| Formula | Theory | Remark | Young's modulus (Y) [GPa] |
|---|---|---|---|
| amorphous Mo82Zr18 oxynitride with 48% N | ML-r²SCAN+rVV10 | a learned potential made the glass | 128 |
| melt-quenched amorphous Hf–Si–O–N (21.4 at.% Hf, 13.1 at.% Si, 58.3 at.% O and 7.2 at.% N) | ML-r²SCAN+rVV10 | a learned potential made the glass | 121 |
| amorphous W74Ge18Lu8 | ML-r2SCAN | a learned potential made the glass; the modulus is about 15% above a fully relaxed glass's | 173 |
| melt-quenched amorphous K–O–N (68.6 at.% K, 25.8 at.% O and 5.7 at.% N) | ML-r²SCAN+rVV10 | a learned potential made the glass | 19.4 |